Ba₂SnSi₂O₈ in Pna2₁
functional: ML-r²SCAN+U
modulus of elasticity in shear: 33.8 GPa

Hf₂Mn₃Zn₂Fe₉ in Ama2
functional: ML-PBEsol
modulus of elasticity in shear: 85 GPa

ZrPtAl₂ in P4/mmm
functional: ML-r2SCAN
modulus of elasticity in shear: 75 GPa

Ce₃Mg₂Ni₃Sn₇Au₃ in P2₁/m
functional: ML-r2SCAN
modulus of elasticity in shear: 35.9 GPa

Zr₂NbCrW₃C₆ in R-3m
functional: ML-r2SCAN
modulus of elasticity in shear: 181 GPa

Ba₄SnAs₄ in P4₂/nmc
functional: ML-r²SCAN+rVV10
modulus of elasticity in shear: 18.3 GPa

Bi₂MnInO₆ in P-1
functional: ML-r²SCAN+U
modulus of elasticity in shear: 50 GPa

Hf6Ti3SiBi3 in P-62m
functional: ML-r2SCAN
modulus of elasticity in shear: 59 GPa